| formula | method | remark | band offset CBM(second layer) − CBM(first layer) [eV] |
|---|---|---|---|
| β-Al1.5In0.5O3/β-Al0.25In0.5Ga1.25O3 on β-Ga2O3(001) | an ML model of a dielectric-dependent hybrid with spin–orbit coupling | this method failed a lab check | -0.98 |
| β-In0.25Ga1.75O3/β-Al1.25In0.5Ga0.25O3 on β-Al0.75Ga1.25O3(−201) | an ML model of a dielectric-dependent hybrid with spin–orbit coupling | this method failed a lab check | 0.64 |